Machine-learning estimates, not calculations

ML-estimated r2SCAN+rVV10 run on Pd7Se2(10-1) on top of CsHgF3(100) (remark: this method failed a lab check: work of separation) finished: work of separation = 1.3 J/m²
ML-estimated r2SCAN+rVV10 run on Cmcm TaB(010) on Pnma SrZnO2(100) (remark: this method failed a lab check: work of separation) finished: work of separation = 2.22 J/m²
ML-estimated r2SCAN+rVV10 run on TiB2(10-12) on top of cubic BN(110) (remark: this method failed a lab check: work of separation) finished: work of separation = 1.78 J/m²
ML-estimated r2SCAN+rVV10 run on P63/mmc Zr3Al3C5(0001) on P63mc MgTe(10-10) (remark: this method failed a lab check: work of separation) finished: work of separation = 0.93 J/m²
ML-estimated r2SCAN+rVV10 run on MgB2(10-11) on top of CrSi2(10-10) (remark: this method failed a lab check: work of separation) finished: work of separation = 3.25 J/m²
ML-estimated r2SCAN+rVV10 run on VRh3(110) on top of TaNi2(110) finished: work of separation = 4.86 J/m²
ML-estimated r2SCAN+rVV10 run on P63/mmc Os(0001) on R-3 CaSnO3(10-14) (remark: this method failed a lab check: work of separation) finished: work of separation = 1.7 J/m²
ML-estimated r2SCAN+rVV10 run on Ir(111) on top of LaRh(001) finished: work of separation = 3.57 J/m²
ML-estimated r2SCAN+rVV10 run on Ta5N6(0001) on top of Ni3C(01-12) finished: work of separation = 4.14 J/m²
ML-estimated r2SCAN+rVV10 run on P63/mmc Ta4AlC3(0001) on F-43m CdS(111)A (remark: this method failed a lab check: work of separation) finished: work of separation = 2.41 J/m²
ML-estimated r2SCAN+rVV10 run on YSe(100) on top of HfTe2(0001) finished: work of separation = 0.76 J/m²
ML-estimated r2SCAN+rVV10 run on CaTiO3(100) (orthorhombic perovskite structure) with a Re(0001) overlayer (remark: this method failed a lab check: a work of adhesion's change between two substrates) finished: work of separation = 1.49 J/m²
ML-estimated r2SCAN+rVV10 run on Pt2Si(112) on top of LiI(100) (remark: this method failed a lab check: work of separation) finished: work of separation = 0.56 J/m²
ML-estimated r2SCAN+rVV10 run on Fm-3m CaS(100) on I-42m Ag2ZnSnS4(001) finished: work of separation = 0.77 J/m²
ML-estimated r2SCAN+rVV10 run on Bi2Ru2O7(111) on top of Co2FeAl(111) finished: work of separation = 2.58 J/m²
ML-estimated r2SCAN+rVV10 run on TaC(001) (rock salt structure) with a Ni(111) overlayer (remark: this method has passed no lab check, and failed one on pairs that react) finished: work of separation = 3.27 J/m²
ML-estimated r2SCAN+rVV10 run on hexagonal Co(10-11) on top of Rb2TeCl6(100) (remark: this method failed a lab check: work of separation) finished: work of separation = 0.46 J/m²
ML-estimated r2SCAN+rVV10 run on Fm-3m Pb(100) on Im-3m Li(110) finished: work of separation = 1.21 J/m²
ML-estimated r2SCAN+rVV10 run on HoHg(111) on top of Ag(111) finished: work of separation = 2.04 J/m²
ML-estimated r2SCAN+rVV10 run on Mo2GaC(0001) on top of FeRh(100) finished: work of separation = 4.85 J/m²
ML-estimated r2SCAN+rVV10 run on LaRh2(110) on top of ZnSnP2(100) (remark: this method failed a lab check: work of separation) finished: work of separation = 2.52 J/m²
ML-estimated r2SCAN+rVV10 run on NaF(100) on top of SrMg2As2(0001) finished: work of separation = 0.55 J/m²
ML-estimated r2SCAN+rVV10 run on Pt5Se4(001) on top of TiW(110) [bcc (110)] finished: work of separation = 3.62 J/m²
ML-estimated r2SCAN+rVV10 run on TaON(100) on top of ZnPtF6(01-12) finished: work of separation = 1.41 J/m²